Predictions of a model fitted to DFT:

an ML model of a dielectric-dependent hybrid + spin-orbit coupling run on interface of β-Al0.5In0.25Ga1.25O3 with β-Al1.25Ga0.75O3 grown on β-AlGaO3(010) (remark: this method failed a lab check) finished: electron barrier from the first layer into the second = 1.19 eV
ML-DFT-r2SCAN run on Tl8Zn7Mo12O48 [P1], V_O^× defect, μ_O at the O-rich limit finished: formation energy = 3.34 eV
ML-r2SCAN with HSE06 band edges run on LaZn4/6H-SiC (000-1) Schottky junction (remark: this method failed a lab check) finished: electron barrier = 2.05 eV
ML-r2SCAN+rVV10 run on Si:H glass (56 at.% Si and 44 at.% H, density 2.074 g/cm³) (remark: a learned potential made the glass) finished: formation energy = 0.21 eV/atom